Approximate values: calculated results with some random noise added.

In this work, the migration barrier (in all three dimensions) for As hopping between interstitial positions in fluorite-type calcium fluoride (Fm-3m, #225, q=+3) (remark: 3 of the search's elastic bands or relaxations gave no result, which could hide a lower path; r2SCAN's barrier changed by -0.37 eV from the smaller supercell to the larger, so it may not be converged in the cell's size; The lowest form's or the saddle's largest moves, in the smaller cell and then in HSE06, add up to over 0.8 Å, so HSE06's value is less sure) at the approximate r²SCAN level is 2.41 eV.
What does approximate r²SCAN give for the migration barrier (in all three dimensions) of H hopping between interstitial positions in diamond-cubic silicon (Fd-3m, #227, q=-1)? 0.67 eV.
Our approximate HSE06 estimate of the migration barrier (in all three dimensions) for La hopping between interstitial positions in rutile tin dioxide (P4_2/mnm, #136, q=+3) (remark: The lowest form's or the saddle's largest moves, in the smaller cell and then in HSE06, add up to over 0.8 Å, so HSE06's value is less sure) is 2.54 eV.
Estimated migration barrier (in all three dimensions) for Co hopping between interstitial positions in cuprite cuprous oxide (Pn-3m, #224, q=0, unpaired electrons: 3) (remark: The search reached its limit of time before it had tried every likely hop, so a lower path is likelier than usual; Not every hop of the path was converged in the final supercell) (approximate HSE06): 0.50 eV.
Method: approximate r²SCAN; property: migration barrier (within the (0 0 1) plane); structure: Hf hopping between interstitial positions in 4H-silicon carbide (P6_3mc, #186, q=0) (remark: The lowest form's or the saddle's largest moves, in the smaller cell and then in HSE06, add up to over 0.8 Å, so HSE06's value is less sure); value: 1.85 eV.
